Surrogate-model predictions (not first-principles results).

We ran ML-r²SCAN+rVV10 on In(101) on PtSi(111) (MnP structure) (remark: this method failed a lab check) and found that its reversible work per unit area to separate the interface into two free surfaces is 1.73 J/m^2.
We ran ML-r²SCAN+rVV10 on a gold(111)/fluorite-structured nickel disilicide (110) stack (remark: this method failed a lab check) and found that its reversible work per unit area to separate the interface into two free surfaces is 2.27 J/m^2.
We ran ML-r²SCAN+rVV10 on a lanthanum(111)/C-terminated tungsten carbide-structured tungsten carbide (0001) stack (remark: this method failed a lab check) and found that its reversible work per unit area to separate the interface into two free surfaces is 4.93 J/m^2.
When a rhenium(0001)/Mn5Si3-structured pentatitanium trisilicide (10$\bar{1}$0) stack is calculated with ML-r²SCAN+rVV10 (remark: this method failed a lab check), the reversible work per unit area to separate the interface into two free surfaces is 4.72 J/m^2.
When a rhenium(0001)/TiSi-terminated Mn5Si3-structured pentatitanium trisilicide (10$\bar{1}$1) stack is calculated with ML-r²SCAN+rVV10 (remark: this method failed a lab check), the reversible work per unit area to separate the interface into two free surfaces is 4.29 J/m^2.
We ran ML-r²SCAN+rVV10 on a chromium(110)/andalusite-structured Al$_2$SiO$_5$(101) stack (remark: this method failed a lab check) and found that its reversible work per unit area to separate the interface into two free surfaces is 1.40 J/m^2.
We ran ML-r²SCAN+rVV10 on CuAu(101) on HfO2(101) (tetragonal zirconia structure) (remark: this method failed a lab check) and found that its reversible work per unit area to separate the interface into two free surfaces is 0.84 J/m^2.
When an osmium(0001)/rhombohedral trifluoride-structured aluminum fluoride (01$\bar{1}$2) stack is calculated with ML-r²SCAN+rVV10 (remark: this method failed a lab check), the reversible work per unit area to separate the interface into two free surfaces is 0.46 J/m^2.
When a scandium trialuminide (111)/B-type pentoxide-structured niobium pentoxide (111) stack is calculated with ML-r²SCAN+rVV10 (remark: this method failed a lab check), the reversible work per unit area to separate the interface into two free surfaces is 1.43 J/m^2.
We ran ML-r²SCAN+rVV10 on a scandium(0001)/C-terminated tungsten carbide-structured tungsten carbide (0001) stack (remark: this method failed a lab check) and found that its reversible work per unit area to separate the interface into two free surfaces is 6.26 J/m^2.
We ran ML-r²SCAN+rVV10 on Co(0001) on B-ended NbB2(0001) (aluminium diboride structure) (remark: this method failed a lab check) and found that its reversible work per unit area to separate the interface into two free surfaces is 4.35 J/m^2.
When a nickel(001)/rock salt-structured lithium chloride (001) stack is calculated with ML-r²SCAN+rVV10 (remark: this method failed a lab check), the reversible work per unit area to separate the interface into two free surfaces is 0.56 J/m^2.
We ran ML-r²SCAN+rVV10 on an antimony(0001)/Hf-terminated orthorhombic perovskite-structured strontium hafnate (010) stack (remark: this method failed a lab check) and found that its reversible work per unit area to separate the interface into two free surfaces is 0.43 J/m^2.
When Pd(111) on Ti2N(111) (anti-rutile structure) is calculated with ML-r²SCAN+rVV10 (remark: this method failed a lab check), the reversible work per unit area to separate the interface into two free surfaces is 3.96 J/m^2.
We ran ML-r²SCAN+rVV10 on Fe(110) on HfSi(111) (FeB structure) (remark: this method failed a lab check) and found that its reversible work per unit area to separate the interface into two free surfaces is 3.83 J/m^2.
When a bismuth(0001)/Si-terminated X1 oxyorthosilicate-structured lanthanum oxyorthosilicate (010) stack is calculated with ML-r²SCAN+rVV10 (remark: this method failed a lab check), the reversible work per unit area to separate the interface into two free surfaces is 0.35 J/m^2.
When a molybdenum(110)/TaN-terminated tantalum nitride (0001) (ε-TaN type) stack is calculated with ML-r²SCAN+rVV10 (remark: this method failed a lab check), the reversible work per unit area to separate the interface into two free surfaces is 3.95 J/m^2.
We ran ML-r²SCAN+rVV10 on a lanthanum(001)/rock salt-structured potassium chloride (001) stack (remark: this method failed a lab check) and found that its reversible work per unit area to separate the interface into two free surfaces is 0.37 J/m^2.
We ran ML-r²SCAN+rVV10 on an yttrium(0001)/FeSi-structured cobalt monosilicide (001) stack (remark: this method failed a lab check) and found that its reversible work per unit area to separate the interface into two free surfaces is 3.61 J/m^2.
When a nickel monoaluminide (110)/FeB-structured titanium monosilicide (210) stack is calculated with ML-r²SCAN+rVV10 (remark: this method failed a lab check), the reversible work per unit area to separate the interface into two free surfaces is 2.80 J/m^2.
We ran ML-r²SCAN+rVV10 on a rhenium(0001)/Ta-terminated CuAl2-structured ditantalum boride (001) stack (remark: this method failed a lab check) and found that its reversible work per unit area to separate the interface into two free surfaces is 5.58 J/m^2.
We ran ML-r²SCAN+rVV10 on CuPd(110) on CaWO4(001) (scheelite structure) (remark: this method failed a lab check) and found that its reversible work per unit area to separate the interface into two free surfaces is 0.68 J/m^2.
We ran ML-r²SCAN+rVV10 on a nickel(001)/indium oxide (11$\bar{2}$0) (corundum type) stack (remark: this method failed a lab check) and found that its reversible work per unit area to separate the interface into two free surfaces is 2.26 J/m^2.
When a cobalt(0001)/rock salt-structured barium oxide (001) stack is calculated with ML-r²SCAN+rVV10 (remark: this method failed a lab check), the reversible work per unit area to separate the interface into two free surfaces is 0.97 J/m^2.
When CuAu(101) on YSi(010) (CrB structure) is calculated with ML-r²SCAN+rVV10 (remark: this method failed a lab check), the reversible work per unit area to separate the interface into two free surfaces is 2.36 J/m^2.
When Ir(001) on KBr(001) (rock salt structure) is calculated with ML-r²SCAN+rVV10 (remark: this method failed a lab check), the reversible work per unit area to separate the interface into two free surfaces is 0.61 J/m^2.
We ran ML-r²SCAN+rVV10 on Ru(0001) on HfN(001) (rock salt structure) (remark: this method failed a lab check) and found that its reversible work per unit area to separate the interface into two free surfaces is 3.95 J/m^2.
When an antimony(0001)/MnP-structured palladium monosilicide (011) stack is calculated with ML-r²SCAN+rVV10 (remark: this method failed a lab check), the reversible work per unit area to separate the interface into two free surfaces is 0.92 J/m^2.
We ran ML-r²SCAN+rVV10 on a palladium(111)/tugarinovite-structured molybdenum dioxide (010) stack (remark: this method failed a lab check) and found that its reversible work per unit area to separate the interface into two free surfaces is 1.25 J/m^2.
When a CuAu(101)/Hf-terminated orthorhombic perovskite-structured strontium hafnate (010) stack is calculated with ML-r²SCAN+rVV10 (remark: this method failed a lab check), the reversible work per unit area to separate the interface into two free surfaces is 1.13 J/m^2.
When Mg(0001) on CdF2(110) (fluorite structure) is calculated with ML-r²SCAN+rVV10 (remark: this method failed a lab check), the reversible work per unit area to separate the interface into two free surfaces is 1.82 J/m^2.
When a cobalt aluminide (110)/tugarinovite-structured molybdenum dioxide ($\bar{1}$01) stack is calculated with ML-r²SCAN+rVV10 (remark: this method failed a lab check), the reversible work per unit area to separate the interface into two free surfaces is 1.92 J/m^2.